Calculated results with some random noise added

According to approximate r2SCAN, B_C bound to a nearest-neighbour C vacancy in TiC (Fm-3m) (rock-salt) has a diffusion barrier (in all three dimensions) of 2.35 eV. At the approximate HSE06 level, P on interstitial sites in the -1 charge state in Si2N2O (Cmc21) (orthorhombic) shows a migration barrier (along [0 0 1]) of 1.6 eV. At the approximate r2SCAN level, the -5 state of the La_Hf–V_Hf complex in HfO2 (P21/c) (monoclinic) shows a rate-limiting migration barrier (along [0 0 1]) of 3.46 eV. At the approximate r2SCAN level, oxygen migration by the vacancy mechanism in SiC (F-43m) (3C, on C's site, paired with a vacancy of C, charge +2) shows a migration enthalpy (in all three dimensions) of 4.44 eV. According to approximate r2SCAN, N substituting O and migrating via a O vacancy carrying total charge +1 in Y2O3 (Ia-3) (bixbyite) has a kinetic barrier to long-range diffusion (in all three dimensions) of 1.66 eV. At the approximate HSE06 level, Al migration by the vacancy mechanism in Sc2O3 (Ia-3) (bixbyite, on Sc's site, paired with a vacancy of Sc, charge -3) shows a kinetic barrier to long-range diffusion (in all three dimensions) of 2.52 eV. At the approximate HSE06 level, interstitial Na diffusion in BeO (P63mc) (wurtzite, charge +1) shows a hopping barrier for long-range diffusion (within the (0 0 1) plane) of 0.83 eV. According to approximate HSE06, interstitial Li [+1] in quartz-type GeO2 has a migration barrier (along [0 0 1]) of 0.13 eV. At the approximate r2SCAN level, the +1 state of interstitial Ti in GaSb (F-43m) (zinc-blende, unpaired electrons: 3) (remark: The search reached its limit of time before it had tried every likely hop, so a lower path is likelier than usual) shows a migration enthalpy (in all three dimensions) of 1.13 eV. At the approximate r2SCAN level, Br_i^-1 in BAs (zinc-blende) shows a migration barrier (in all three dimensions) of 0.62 eV. At the approximate r2SCAN level, Ga on the Si site paired with a Si vacancy, q = 0 in Si (Fd-3m) (diamond-cubic, unpaired electrons: 1) shows an energy barrier for diffusion (excluding formation) (in all three dimensions) of 1.46 eV. According to approximate r2SCAN, Mn_Ni bound to a nearest-neighbour Ni vacancy in orthorhombic NiSi has a kinetic barrier to long-range diffusion (in all three dimensions) of 2.56 eV. According to approximate r2SCAN, the Cl interstitial in the +1 charge state in HfSiO4 (zircon-type) (remark: The lowest form's or the saddle's largest moves, in the smaller cell and then in HSE06, add up to over 0.8 Å, so HSE06's value is less sure) has a migration energy (along [0 0 1]) of 0.15 eV. At the approximate HSE06 level, the interstitial O atom carrying total charge 0 in BN (hexagonal) shows a migration barrier (within the (0 0 1) plane) of 1.33 eV. According to approximate r2SCAN, Zr_In bound to a nearest-neighbour In vacancy, q = -2 in InP (F-43m) (zinc-blende) has an activation energy for migration (in all three dimensions) of 1.25 eV. According to approximate r2SCAN, Hf atom at an interstitial site in charge state +2 in MgO (rock-salt, unpaired electrons: 2) (remark: If the spin changes on the way, to 0 unpaired electrons, the barrier in r2SCAN could be as low as 0.82 eV; If the spin changes on the way, to 0 unpaired electrons, the barrier in HSE06 could be as low as 0.78 eV) has a diffusion barrier (in all three dimensions) of 1.68 eV.